Machine-learning estimates, not calculations

polar orthorhombic HfO2, C at an O site paired with W substituting for Hf; estimated HSE06; binding energy (positive if they attract) (Fermi level at the conduction band's bottom): -1.02 eV